Predictions of a model fitted to DFT for real and hypothetical materials (not calculations).

hexagonal BaRb$_6$S$_4$ in P6$_3$mc / ML-r²SCAN+rVV10 / hole mass: 5.6 m_e
orthorhombic PdSc$_2$Ge$_3$ in Pmmn / ML-r²SCAN / shear modulus: 46.9 GPa